crystal  symmetry  method  estimated bandgap [eV]
BaLiScSe3  P2_1/m  ML-HSE  1.98
LiMgInF6  P2_1/c  ML-HSE  7.46
RbBN8  P-6  ML-HSE  4.17
Be27PoTe26  P3m1  ML-HSE  2.28